# Machine-learning estimates (not calculations)

compound, theory, remark, predicted band gap excluding tail states [eV]
Te91Ga4Se3Sb2 glass, ML-r2SCAN+D3, a learned potential made the glass, 0.85